Calculated results with some random noise added

approximate r2SCAN meta-GGA gives migration of the Cl$_\text{O}$–Va$_\text{O}$ pair in θ-aluminum(III) oxide in C2/m, monoclinic (charge state +3) a migration energy barrier along the [0 1 0] direction of 2.51 eV.
approximate r2SCAN meta-GGA gives B$_\text{i}$ diffusion in monoclinic hafnium(IV) oxide in P2$_{1}$/c, monoclinic (charge state +3) a migration energy barrier along the [0 0 1] direction of 0.48 eV.